Rough figures, taken from calculations and perturbed at random.

What does approximate HSE06 give for the pairing energy (positive if bound) for Li_Zn′ + Li_Zn′ → (Li_Zn-Li_Zn)′′ of Li on Zn's site next to Li on Zn's site in wurtzite ZnO (P63mc) (remark: Li_Zn probably holds its hole too weakly here)? about -0.3 eV.
For a film of ZrTe3(10-1) (P21/m) on CuAlSe2(110) (I-42d) (remark: this method failed a lab check: work of separation), the ideal work of separation (W_sep) expected from approximate r2SCAN+rVV10 is 0.27 J m-2.
The approximate r²SCAN data give the highest transition-state energy among solute hops for Zr migration by the vacancy mechanism in Ag (Fm-3m, fcc, on Ag's site, paired with a vacancy of Ag) as 0.28 eV.
The VBO (first layer − the second layer) for the junction between AlxGa1−xP (x = 0.25) and AlxGa1−xP (x = 0.75), pseudomorphic on Al0.6875Ga0.3125P(001), according to approximate HSE06 + SOC, is about 0.2 eV.
Turning to V_Cu-mediated Al_Cu diffusion in fcc Cu, the approximate r²SCAN activation energy for diffusion amounts to about 1.95 eV.
For migration of the Ar interstitial in polar orthorhombic HfO2 (q=0), the migration energy along [1 0 0] expected from approximate r²SCAN is about 1.8 eV.
Checked the approximate HSE06 dopant energy on the Ga lattice site in the second GaSb atomic layer from the interface, relative to the primary interface site for Mn in place of Ga at the interface of InAs on GaSb(001) (1.33×10¹⁴ per cm²) and got about 0.02 eV.
In the approximate r2SCAN+rVV10 with HSE06 band edges description of the WSSe/MoxW1−xS2 (x = 0.5) vdW heterojunction, the CBO (top layer − the bottom layer) is 0.75 eV.
Evaluating the pairing energy (positive if bound) for neutral pair from neutral constituents for a complex of a Ga dopant on a Zn site and an Ag dopant on a Zn site in B4 ZnO with approximate HSE06 gives 2.2 eV.
Checked the approximate r2SCAN+rVV10 with HSE06 band edges VBO (bottom layer − the top layer) for the WSi2N4/MoxW1−xSe2 (x = 0.5) vdW heterojunction (remark: this method failed a lab check: barrier for holes) and got about 0.15 eV.
The predicted energy of transfer from bulk Si0.25Ge0.75 to bulk germanium for the Ge/Si0.25Ge0.75(001) heterojunction with Li incorporated interstitially at the interface (impurity sheet density 1.59×10¹⁴ cm⁻²) (remark: the alloy is an ordered stand-in), using approximate r²SCAN, is -0.04 eV.
Applied to a complex of a Sn dopant on a Ga site and a Fe dopant on a Ga site in beta-Ga2O3 (C2/m, #12), approximate HSE06 gives the pairing energy (positive if bound) for neutral pair from neutral constituents as about 1.0 eV.
In the approximate r²SCAN description of V_Rh-mediated Ru_Rh diffusion in fcc Rh, the E_f^vac is 2.24 eV.
